# Learned estimates of DFT results (not simulated directly)

[ML-r2SCANh] Ca3Zn3Se2S12 (space group Ia-3d, no. 230): ε∞ = 7.16
[ML-r2SCAN and HSE06] Ca6Nd4Sn9Ir4O38 (space group C2/m, no. 12): ε∞ = 4.48
[ML-r2SCAN] ScBO3 (scandium borate) (space group P-1, no. 2): ε∞ = 3.59
[ML-HSE06] Cs2Ti6Mn2Pb8WO28 (space group Cc): ε∞ = 5.05
[ML-r2SCAN] ZnAl4O7 (space group C2/c, no. 15): ε∞ = 2.82
[ML-r2SCAN] SnSeS (space group P-1, no. 2): r2SCAN high-frequency relative permittivity = 6.72
[ML-r2SCAN] CoSb3 (cobalt triantimonide) (space group Im-3, no. 204): ε∞ = 25.5
[ML-HSE06] Pb4Ti3GeO12 (space group R3m, no. 160): ε∞ = 5.83